Estimates for ideal, clean interfaces

Calculations on a film of trigonal Zr$_5$Te$_6$(11-20) on CsCl-type TmTl(110) with ML-predicted r2SCAN+rVV10 yield a work of separation W$_{sep}$ of 1.6 J/m². Calculations on a Ca(001) coating on BaO-terminated BaSnO$_3$(001) with ML-predicted r2SCAN+rVV10 (remark: this method failed a lab check: a work of adhesion's change between two substrates) yield a work of separation W$_{sep}$ of 1 J/m². With ML-predicted r2SCAN+rVV10, we obtain for a film of hexagonal Zn(0001) on rutile RuO$_2$(110) a work of separation W$_{sep}$ of 1.6 J/m². Calculations on a film of rutile IrO$_2$(100) on tetragonal Pd$_4$Se(110) with ML-predicted r2SCAN+rVV10 yield a work of separation W$_{sep}$ of 2.6 J/m². Calculations on a film of zinc-blende ZnTe(110) on hexagonal BeO(11-20) with ML-predicted r2SCAN+rVV10 yield a work of separation W$_{sep}$ of 0.2 J/m². With ML-predicted r2SCAN+rVV10, we obtain for a film of fcc Au(110) on cubic ZrRu(110) a work of separation W$_{sep}$ of 3.4 J/m². Calculations on a film of fcc Pt(110) on rhombohedral NaBiO$_3$(0001) with ML-predicted r2SCAN+rVV10 (remark: this method failed a lab check: work of separation) yield a work of separation W$_{sep}$ of 1.8 J/m². Calculations on a film of rhombohedral BaGeF$_6$(10-10) on tetragonal ZrO$_2$(001) with ML-predicted r2SCAN+rVV10 yield a work of separation W$_{sep}$ of 0.4 J/m². With ML-predicted r2SCAN+rVV10, we obtain for a film of C15 LuIr$_2$(110) on tetragonal CsAuCl$_3$(112) (remark: this method failed a lab check: work of separation) a work of separation W$_{sep}$ of 2.6 J/m². With ML-predicted r2SCAN+rVV10, we obtain for a film of hexagonal Cr$_2$AlC(0001) on cubic YPd$_3$(111) a work of separation W$_{sep}$ of 4.3 J/m². With ML-predicted r2SCAN+rVV10, we obtain for a Pb(111) coating on YAlO$_3$(100) (remark: this method failed a lab check: a work of adhesion's change between two substrates) a work of separation W$_{sep}$ of 0.6 J/m². With ML-predicted r2SCAN+rVV10, we obtain for a film of tetragonal ZnP$_2$(001) on antiperovskite Sr$_3$BiN(110) a work of separation W$_{sep}$ of 0.8 J/m². With ML-predicted r2SCAN+rVV10, we obtain for a film of fcc Rh(100) on trigonal HfS$_2$(0001) (remark: this method failed a lab check: work of separation) a work of separation W$_{sep}$ of 1.6 J/m². Calculations on a film of η′-Cu$_6$Sn$_5$(100) on hexagonal In$_2$Se$_3$(10-10) with ML-predicted r2SCAN+rVV10 (remark: this method failed a lab check: work of separation) yield a work of separation W$_{sep}$ of 0.8 J/m². With ML-predicted r2SCAN+rVV10, we obtain for a film of NiAs-type RhTe(10-11) on wurtz-stannite Cu$_2$HgSiSe$_4$(010) (remark: this method failed a lab check: work of separation) a work of separation W$_{sep}$ of 0.8 J/m². With ML-predicted r2SCAN+rVV10, we obtain for a film of orthorhombic GeSe(001) on cubic RuGe(100) a work of separation W$_{sep}$ of 1.3 J/m². With ML-predicted r2SCAN+rVV10, we obtain for a film of L12 CuAu$_3$(100) on TaN(10-10) [P-6m2] a work of separation W$_{sep}$ of 1.9 J/m². With ML-predicted r2SCAN+rVV10, we obtain for P63/mmc MoSe2(0001) on I4/mmm Bi2O2Te(101) a work of separation W$_{sep}$ of 0.3 J/m². Calculations on a film of fluorite-type PtIn$_2$(111) on tetragonal Ti$_4$O$_5$(101) with ML-predicted r2SCAN+rVV10 yield a work of separation W$_{sep}$ of 2.5 J/m². Calculations on a film of orthorhombic SrSn(111) on cubic RhSi(110) with ML-predicted r2SCAN+rVV10 yield a work of separation W$_{sep}$ of 1.6 J/m². With ML-predicted r2SCAN+rVV10, we obtain for a film of tetragonal FePt(001) on tetragonal Cu$_2$HgGeS$_4$(001) (remark: this method failed a lab check: work of separation) a work of separation W$_{sep}$ of 2.9 J/m². With ML-predicted r2SCAN+rVV10, we obtain for a film of cubic AgBr(100) on rhombohedral BaTiO$_3$(11-20) a work of separation W$_{sep}$ of 0.7 J/m². Calculations on Fm-3m Rh(100) on P63mc BeO(11-20) with ML-predicted r2SCAN+rVV10 (remark: this method failed a lab check: work of separation) yield a work of separation W$_{sep}$ of 1 J/m². Calculations on a film of tetragonal VNi$_3$(101) on rhombohedral RbNdSe$_2$(0001) with ML-predicted r2SCAN+rVV10 (remark: this method failed a lab check: work of separation) yield a work of separation W$_{sep}$ of 0.6 J/m².